Calculated results with some random noise added

HfO2 in Pca21, La on Hf's site next to Ta on Hf's site; approximate HSE06 (remark: some electrons of La_Hf–Ta_Hf(-6) may be the host's own; La_Hf–Ta_Hf(-6) may not be converged; some electrons of Ta_Hf(-5) may be the host's own; Ta_Hf(-5) may not be converged); pair binding energy (La_{Hf}′ + Ta_{Hf}′′′′′ -> (La_{Hf}–Ta_{Hf})′′′′′′, isolated defects minus complex): -0.07 eV